{"compound": "YPt₃/diamond(111) contact", "method": "ML-r2SCAN with HSE06 band edges", "remark": "this method failed a lab check", "electron injection barrier [eV]": 4.17}
{"compound": "Y₅Sn₃/3C-SiC(001) contact", "method": "ML-r2SCAN with HSE06 band edges", "remark": "this method failed a lab check", "electron injection barrier [eV]": 0.42}
{"compound": "Re2P on AlN(000-1)", "method": "ML-r2SCAN with HSE06 band edges", "remark": "this method failed a lab check", "electron injection barrier [eV]": 2.32}
{"compound": "ZrW2 on AlGaN2(000-1)", "method": "ML-r2SCAN with HSE06 band edges", "remark": "this method failed a lab check", "electron injection barrier [eV]": 0.97}
{"compound": "Ti₃Ga/3C-SiC(110) contact", "method": "ML-r2SCAN with HSE06 band edges", "remark": "this method failed a lab check", "electron injection barrier [eV]": 0.28}
{"compound": "Mg/H-terminated diamond(110) contact", "method": "ML-r2SCAN with HSE06 band edges", "remark": "this method failed a lab check", "electron injection barrier [eV]": 4.86}
{"compound": "Pd₂As/Si(001) contact", "method": "ML-r2SCAN with HSE06 band edges", "remark": "this method failed a lab check", "electron injection barrier [eV]": 0.61}
{"compound": "VAu₂/Ge(001) contact", "method": "ML-r2SCAN with HSE06 band edges", "remark": "this method failed a lab check", "electron injection barrier [eV]": 0.63}
{"compound": "TaRh₃/InAs(110) contact", "method": "ML-r2SCAN with HSE06 band edges", "remark": "this method failed a lab check", "electron injection barrier [eV]": -0.37}
{"compound": "Sc₃CoC₄/β-Ga₂O₃(001) contact", "method": "ML-r2SCAN with HSE06 band edges", "remark": "this method failed a lab check", "electron injection barrier [eV]": -0.12}
{"compound": "Zr₂Si/InGaAs₂(001) contact", "method": "ML-r2SCAN with HSE06 band edges", "remark": "this method failed a lab check", "electron injection barrier [eV]": -0.10}
{"compound": "ScAg/AlGaN₂(0001̄) contact", "method": "ML-r2SCAN with HSE06 band edges", "remark": "this method failed a lab check", "electron injection barrier [eV]": 1.28}
{"compound": "Pd₂Ga/GaAs(110) contact", "method": "ML-r2SCAN with HSE06 band edges", "remark": "this method failed a lab check", "electron injection barrier [eV]": 0.71}
{"compound": "CoSi2 on 3C-SiC(001)", "method": "ML-r2SCAN with HSE06 band edges", "remark": "this method failed a lab check", "electron injection barrier [eV]": 0.49}
{"compound": "YIr/SiGe(110) contact", "method": "ML-r2SCAN with HSE06 band edges", "remark": "this method failed a lab check", "electron injection barrier [eV]": 0.58}
{"compound": "V₃Ge/InAlP₂(110) contact", "method": "ML-r2SCAN with HSE06 band edges", "remark": "this method failed a lab check", "electron injection barrier [eV]": 0.98}
{"compound": "ScP/α-Ga₂O₃(0001) contact", "method": "ML-r2SCAN with HSE06 band edges", "remark": "this method failed a lab check", "electron injection barrier [eV]": 0.36}
{"compound": "CuAl₂/c-BN(110) contact", "method": "ML-r2SCAN with HSE06 band edges", "remark": "this method failed a lab check", "electron injection barrier [eV]": 2.60}
{"compound": "TiNi on Ge(001)", "method": "ML-r2SCAN with HSE06 band edges", "remark": "this method failed a lab check", "electron injection barrier [eV]": 0.43}
{"compound": "YPt2 on ZnS(110)", "method": "ML-r2SCAN with HSE06 band edges", "remark": "this method failed a lab check", "electron injection barrier [eV]": 1.23}
{"compound": "Sn/N-terminated diamond(001) contact", "method": "ML-r2SCAN with HSE06 band edges", "remark": "this method failed a lab check", "electron injection barrier [eV]": 3.36}
{"compound": "HfRu/β-Ga₂O₃(100) contact", "method": "ML-r2SCAN with HSE06 band edges", "remark": "this method failed a lab check", "electron injection barrier [eV]": 0.14}
{"compound": "ScCu₂Ga/AlGaAs₂(001) contact", "method": "ML-r2SCAN with HSE06 band edges", "remark": "this method failed a lab check", "electron injection barrier [eV]": 0.59}
{"compound": "SrGe on β-Ga2O3(010)", "method": "ML-r2SCAN with HSE06 band edges", "remark": "this method failed a lab check", "electron injection barrier [eV]": 0.14}
{"compound": "GdB₂/AlGaN₂(101̄0) contact", "method": "ML-r2SCAN with HSE06 band edges", "remark": "this method failed a lab check; 4f levels left out", "electron injection barrier [eV]": 1.62}
{"compound": "PtCoO₂/diamond(111) contact", "method": "ML-r2SCAN with HSE06 band edges", "remark": "this method failed a lab check", "electron injection barrier [eV]": 3.80}
{"compound": "Nb₃Ge/6H-SiC(0001̄) contact", "method": "ML-r2SCAN with HSE06 band edges", "remark": "this method failed a lab check", "electron injection barrier [eV]": 1.23}
{"compound": "WC/Si(110) contact", "method": "ML-r2SCAN with HSE06 band edges", "remark": "this method failed a lab check", "electron injection barrier [eV]": 0.42}
{"compound": "IrGa/α-Ga₂O₃(0001) contact", "method": "ML-r2SCAN with HSE06 band edges", "remark": "this method failed a lab check", "electron injection barrier [eV]": 1.04}
{"compound": "WRh₃/AlGaN₂(0001̄) contact", "method": "ML-r2SCAN with HSE06 band edges", "remark": "this method failed a lab check", "electron injection barrier [eV]": 2.18}
{"compound": "ScFe₂/SiGe(110) contact", "method": "ML-r2SCAN with HSE06 band edges", "remark": "this method failed a lab check", "electron injection barrier [eV]": 0.51}
{"compound": "La3Sn7 on GaP(110)", "method": "ML-r2SCAN with HSE06 band edges", "remark": "this method failed a lab check", "electron injection barrier [eV]": 1.31}